Crystal, Space group, Case, Method, Remark, (0/−1) acceptor level above the valence band [eV]
scandium tantalate, "Pnc2, no. 30", Mg_Sc center, ML-r2SCAN with HSE06 band edges, further charges may be stable, 1.03
MgMnB14, "Imma, no. 74", Be_B center, ML-HSE06, further charges may be stable, 0.27
barium oxide, "P4/nmm, no. 129", K_Ba center, ML-HSE06, further charges may be stable, 0.22
molybdenum ditelluride, "P-6m2, no. 187", Cr_Mo center, ML-DD-RSH-CAM, further charges may be stable, 0.65
SiO2, I-42d, Al on Si's site, ML-HSE06, further charges may be stable, 1.63
BaSnF6, R-3, Ni on Sn's site, ML-DD-RSH-CAM, further charges may be stable, 5.10
BaCa2BSb2P, P-1, interstitial Sb, ML-r2SCAN+rVV10 with HSE06 band edges, further charges may be stable, 0.55
Ca5ZnO6, C2/m, Li on Ca's site, ML-r2SCAN with HSE06 band edges, further charges may be stable, 0.94
lisiguangite (BiCuPtS3), -, N_S center, ML-HSE06, further charges may be stable, 0.04
HfSiS4, "I-4, no. 82", N_S center, ML-HSE06, further charges may be stable, 0.85
TaFeAs, "F-43m, no. 216", N_As center, ML-r2SCAN with HSE06 band edges, further charges may be stable, 0.88
ordered Cd0.5Zn0.5Te, "R3m, no. 160", Co_Zn center, ML-r2SCAN+rVV10 with HSE06 band edges, further charges may be stable, 1.35
scheelite lanthanum niobate, -, Eu_La center, ML-r2SCAN with HSE06 band edges, further charges may be stable, 3.70
BaMo4O8(AsO4)2, "I-42m, no. 121", v_Mo center, ML-r2SCAN with HSE06 band edges, further charges may be stable, 1.63
C16H12K2O6, P21/c, N on O's site, ML-HSE06, further charges may be stable, 2.74
AgMg2AlSe4, "I-42m, no. 121", Co_Mg center, ML-HSE06, further charges may be stable, 2.55
silicon disulfide, "I4_1/acd, no. 142", v_S center, ML-DD-RSH-CAM, further charges may be stable, 4.11
Rh2W3O12, "Cmm2, no. 35", Sb_Rh center, ML-DD-RSH-CAM, further charges may be stable, 2.84
CaAu2F8, "P2_1/c, no. 14", Fe_Ca center, ML-DD-RSH-CAM, further charges may be stable, 6.54
RaHBrO, "Pc, no. 7", v_Br center, ML-DD-RSH-CAM, further charges may be stable, 6.42
potassium hexaiodotellurate, "P2_1/c, no. 14", H_i center, ML-HSE06, further charges may be stable, 1.47
InN6F5, "Cmcm, no. 63", v_F center, ML-r2SCAN+rVV10 with HSE06 band edges, further charges may be stable, 4.39
Cd2TaN3, "Cmc2_1, no. 36", v_N center, ML-r2SCAN with HSE06 band edges, further charges may be stable, 2.28
La5C3N, "P6_3/mmc, no. 194", N_i center, ML-r2SCAN with HSE06 band edges, further charges may be stable, 0.48